{"formula": "Rb₃Na₈LiTl₄Br₂₄", "sg": "R3", "xc": "ML-r²SCAN+rVV10", "hole mass [m_e]": 7.8}
{"formula": "Cs₂AgICl₆", "sg": "I4/mmm", "xc": "ML-r²SCAN", "hole mass [m_e]": 0.39}
{"formula": "Ta₂Cd₄PtO₁₁", "sg": "Cc", "xc": "ML-r²SCAN", "hole mass [m_e]": 3.7}
{"formula": "C₁₈H₁₀Cl₂O₂", "sg": "P1̄", "xc": "ML-r²SCAN+rVV10", "hole mass [m_e]": 5.8}
{"formula": "RbNaPuSnS₄", "sg": "P2/m", "xc": "ML-r²SCAN+rVV10", "hole mass [m_e]": 1.37}
{"formula": "KAg₂Be₂F₇", "sg": "R32", "xc": "ML-r²SCAN", "hole mass [m_e]": 23.1}
{"formula": "C₁₃H₁₂FeF₂N₃", "sg": "P1̄", "xc": "ML-r²SCAN+rVV10", "hole mass [m_e]": 21.9}
{"formula": "LiCaAl₃N₄", "sg": "I4₁/a", "xc": "ML-r²SCAN", "hole mass [m_e]": 2.31}
{"formula": "Cs2SrCaCl6", "sg": "Fm-3m", "xc": "ML-r²SCAN+rVV10", "hole mass [m_e]": 2.62}
{"formula": "Ba2TiO4", "sg": "P6222", "xc": "ML-r²SCAN", "hole mass [m_e]": 4.9}
{"formula": "Rb₂LiIrF₆", "sg": "Fm3̄m", "xc": "ML-r²SCAN", "hole mass [m_e]": 10.7}
{"formula": "OsVF6", "sg": "Fm-3m", "xc": "ML-r²SCAN", "hole mass [m_e]": 6.0}